## Ca2GeGa7 [P4mm]
ML-DFT-r2SCAN results
volume per atom: 20.3 A^3/atom

## Ga4H10C5N14 [P2/m]
ML-r2SCAN+D4 results
volume per atom: 10.7 A^3/atom

## AgHF6 [P312]
ML-DFT-r2SCAN results
volume per atom: 12.4 A^3/atom

## CoSbSe3 [Pnma]
ML-r2SCAN+rVV10 results
volume per atom: 21.5 A^3/atom

## Mg6PdGa [I4/mmm]
ML-DFT-PBEsol results
volume per atom: 19.3 A^3/atom

## Hf3Ge8IrO24 [Pnma]
ML-DFT-r2SCAN results
volume per atom: 10.7 A^3/atom

## Li2MgSnS4 [I-4m2]
ML-r2SCAN+rVV10 results
volume per atom: 18.6 A^3/atom

## Ba3Br5I [Cmcm]
ML-DFT-r2SCAN results
volume per atom: 39.4 A^3/atom

## Ta2Zr2C [P-3m1]
ML-DFT (LDA) results
volume per atom: 16.6 A^3/atom

## Ba2SrBeO4 [P-3c1]
ML-r2SCAN+rVV10 results
volume per atom: 16.6 A^3/atom

## Na23Au(PO4)8 [P-1]
ML-r2SCANh results
volume per atom: 12.4 A^3/atom

## SrPd5P2 [Immm]
ML-DFT-r2SCAN results
volume per atom: 17.2 A^3/atom